In2Ga6Te9Se2 [R3m]
functional: ML-r2SCAN+rVV10 shifted to the HSE06 gap
Δn at 589 nm: 0.15

CH<sub>6</sub>Cl<sub>6</sub>N<sub>3</sub>Sb [#14]
functional: ML-r2SCAN+rVV10 shifted to the HSE06 gap
Δn at 589 nm: 0.06

KTiF4 [C2/c]
functional: ML-r2SCAN+U shifted to the HSE06 gap
Δn at 589 nm: 0.04

Bi<sub>2</sub>Sc<sub>2</sub>Nd<sub>2</sub>O<sub>9</sub> [#55]
functional: ML-r2SCAN shifted to the HSE06 gap
Δn at 589 nm: 0.03

Ag<sub>3</sub>Ca<sub>2</sub>NpO<sub>6</sub> [#12]
functional: ML-r2SCAN shifted to the HSE06 gap
Δn at 589 nm: 0.12

Sr<sub>4</sub>Mn<sub>4</sub>O<sub>11</sub> [#65]
functional: ML-r2SCAN+U shifted to the HSE06 gap
Δn at 589 nm: 0.4

ZnCd<sub>3</sub>Hg<sub>2</sub>Te<sub>6</sub> [#194]
functional: ML-r2SCAN shifted to the HSE06 gap
Δn at 589 nm: 0.18

CaMoF<sub>6</sub> [#149]
functional: ML-r2SCAN+U shifted to the HSE06 gap
Δn at 589 nm: 0.018